Estimates for ideal, clean interfaces

crystal; functional; remark; work of separation per unit area [J/m2]
Im-3m Cs(110) on P63mc AlN(10-10); surrogate r²SCAN+rVV10; this method failed a lab check: work of separation; 0.75
cubic Mo3Ge(110)/hexagonal YSi2(10-10) stack; surrogate r²SCAN+rVV10; -; 4.78
mullite-type Bi2Al4O9(010)/hexagonal Si3N4(10-10) stack; surrogate r²SCAN+rVV10; -; 2.58
P63/mmc Ti(0001) on I-42d CuInS2(110); surrogate r²SCAN+rVV10; this method failed a lab check: work of separation; 2.99
cubic ErSb(100)/δ-TaNi3(010) stack; surrogate r²SCAN+rVV10; -; 3.33
tetragonal CuAl2(110)/tetragonal MnPd(110) stack; surrogate r²SCAN+rVV10; -; 3.1
Cu3Au-type HfIr3(111)/oP10-CrB4(001) stack; surrogate r²SCAN+rVV10; -; 5.36
body-centered cubic W(110)/cubic ScSe(100) stack; surrogate r²SCAN+rVV10; -; 2.09